Please note that all values here are machine-learned estimates of the indicated method's results, not actual calculations or measurements. Some random noise has been added.

For a Br-on-O substitution next to a Mn interstitial in orthorhombic hafnia (#29), we find the surrogate HSE06 E_bind (positive if bound) for neutral defects to be about -0.5 eV.
For the platinum interstitial paired with the lithium interstitial (Pt_i–Li_i) in zinc selenide, we find the surrogate HSE06 E_bind for neutral pair from neutral constituents (isolated defects minus complex) to be about 1.36 eV.
According to surrogate HSE06, the binding energy (positive if they attract) (between neutral defects) for interstitial H next to interstitial Na in 3C-SiC (F-43m) equals 1.8 eV.
The surrogate HSE06 binding energy (positive if they attract) (between neutral defects) for the ($\mathrm{Sb_{In}}$–$\mathrm{Sb_{In}}$) defect complex in bixbyite In$_2$O$_3$ (Ia$\bar{3}$, cubic) is -0.5 eV.
The value we adopt for the surrogate HSE06 pair binding strength (energy by which the neutral pair lies below its separate neutral constituents) of ML WSe$_2$ with the Cl-on-Se substitution sitting right next to the S_Se substitutional defect is 0.63 eV.
Property: pair binding energy for neutral pair from neutral constituents (positive means attraction); system: P on O's site next to interstitial Na in rutile SnO2 (P42/mnm); surrogate HSE06 value: 1.8 eV.
Surrogate HSE06 | a Se_C-Zr_Si pair in 3C-carborundum (F4̄3m) | binding energy of the complex (positive means attraction) for neutral defects | 0.0 eV
The surrogate HSE06 value of the neutral-pair binding energy for Si at a site normally held by Se as a nearest neighbour of one Mn atom adsorbed on the sheet in ML WSe$_2$ is 2.4 eV.
With the surrogate HSE06 functional, the pair binding energy (neutral charge states, negative if unbound) for one Bi atom in place of a host Mo atom as a nearest neighbour of one Cl atom adsorbed on the sheet in ML MoTe$_2$ works out to 1.3 eV.
We consider the Hf_{Ti}–Pt_{Ti} complex in anatase titanium dioxide, for which the surrogate HSE06 E_bind (energy cost of separating the pair) for neutral defects is about 0.3 eV.
Note on the Al_Zr-V_Hf complex in ZrHfO4 (No. 7, compositionally ordered alloy): complex binding energy (positive if bound) for neutral defects with surrogate HSE06 is 0.3 eV.
When a Zr substitutional on Ti next to a Ba substitutional on Ti in rutile titanium(IV) oxide (No. 136) is treated with surrogate HSE06, the binding energy (positive if they attract) (between neutral defects) is -0.19 eV.
